compound  space group  case  theory  remark  transition level above valence band (+1/0) [eV]
ordered Hg0.5Mg0.5Te  P3m1, no. 156  H interstitial (H(i))  ML-r²SCAN+rVV10 with HSE06 band edges  further charges may be stable  0.97
Mg3Te2S  Cc  interstitial Mg  ML-r²SCAN+rVV10 with HSE06 band edges  further charges may be stable  2.86
CaAl2S4  Fddd  interstitial S  ML-r²SCAN with HSE06 band edges  further charges may be stable  0.80
half-Heusler LiGaSi  -  antisite Ga on the Li sublattice (Ga(Li))  ML-r²SCAN with HSE06 band edges  further charges may be stable  0.46
Cu3VO6  P-1, no. 2  substitutional F impurity at the O site (F(O))  ML-hybrid DFT (HSE06)  further charges may be stable  0.89
PdRuF6  P-31c, no. 163  interstitial Pd (Pd(i))  ML-r²SCAN with HSE06 band edges  further charges may be stable  1.56
La4Nb3VO16  P-4, no. 81  substitutional N impurity at the O site (N(O))  ML-DD-RSH-CAM  further charges may be stable  2.76
PbTiO3  I4/m, no. 87  substitutional F impurity at the O site (F(O))  ML-r²SCAN with HSE06 band edges  further charges may be stable  2.96